Machine-learning estimates, not calculations

estimated r2SCAN predicts that Mn on Ga moving with a neighbouring V_Ga, q = -4 in zinc-blende GaP has a rate-limiting migration barrier of 2.04 eV.
estimated HSE06 gives interstitial La diffusion in BAs (F-43m) (zinc-blende, charge +3) a migration enthalpy of 2.49 eV.
ML-predicted r2SCAN predicts that S migration by the interstitial mechanism in BeO (P63mc) (wurtzite, charge -2) has a migration barrier of 1.27 eV.
estimated r2SCAN predicts that Ga_Zr–V_Zr pair in ZrN (rock-salt) has a kinetic barrier to long-range diffusion of 3.69 eV.
ML-HSE06 predicts that As_O bound to a nearest-neighbour O vacancy [+1] in MgO (rock-salt) has a migration barrier of 3.33 eV.
ML-HSE06 gives the +1 state of H(C) diffusing via V(C) in C (diamond-cubic) a rate-limiting migration barrier of 3.75 eV.
surrogate r²SCAN gives vanadium diffusing interstitially in bulk 2H-MoS2 (doubly positive) a migration barrier of 1.38 eV.
ML-predicted r2SCAN gives calcium migration by the interstitial mechanism in LiTaO3 (R3c) (rhombohedral, charge +2) a migration enthalpy of 2 eV.
estimated r2SCAN predicts that Pd_i in the +2 charge state in InP (F-43m) (zinc-blende) has a migration barrier of 0.84 eV.
ML-predicted r2SCAN predicts that mobile interstitial P with charge +1 in SiC (F-43m) (3C) has a migration barrier of 1.98 eV.
ML-r2SCAN gives substitutional K on the Co sublattice diffusing with a Co vacancy in CoSi2 (fluorite-type) a hopping barrier for long-range diffusion of 2.85 eV.
surrogate r2SCAN gives migration of interstitial nitrogen in Cu2O (Pn-3m) (cuprite, charge -1) a migration barrier of 1.03 eV.
estimated r2SCAN gives vacancy-assisted P on Au sites (with V_Au) in fcc Au a long-range migration barrier of 0.27 eV.
ML-estimated r2SCAN predicts that Pd in interstitial configuration carrying total charge +2 in tetragonal ZrO2 has a migration enthalpy of 2.22 eV.
surrogate HSE06 predicts that the C_O-V_O pair with charge +2 in Al2O3 (C2/m) (θ-phase) has an activation energy for migration of 2.68 eV.
surrogate r2SCAN predicts that iron migration by the interstitial mechanism in Ga2O3 (C2/m) (β-phase, charge 0) has a migration barrier of 0.15 eV.
surrogate r2SCAN predicts that diffusing Cr interstitials, q = +3 in HfZrO4 (Pc) (ordered ferroelectric) has a migration enthalpy of 2.63 eV.
ML-estimated r2SCAN predicts that Mn_N + V_N complex in TaN (P-6m2) (WC-type) has a kinetic barrier to long-range diffusion of 4.81 eV.
estimated r2SCAN gives interstitial Mo [+6] in rhombohedral LaAlO3 a migration barrier of 3.61 eV.
surrogate r2SCAN predicts that Cu on N moving with a neighbouring V_N in rock-salt TiN has a kinetic barrier to long-range diffusion of 3.47 eV.
surrogate HSE06 gives Sn_int in charge state +2 in ZrSiO4 (I41/amd) (zircon-type) a migration enthalpy of 0.69 eV.
surrogate r2SCAN predicts that Ru_Si–V_Si pair carrying total charge 0 in silicon has a long-range migration barrier of 1.78 eV.
surrogate r2SCAN predicts that In_int in charge state +3 in Y3Al5O12 (garnet) has a migration barrier of 1.12 eV.
ML-predicted r2SCAN gives interstitial Co in the 0 charge state in InGaZnO4 (P2/m) (ordered crystalline) a migration energy of 0.44 eV.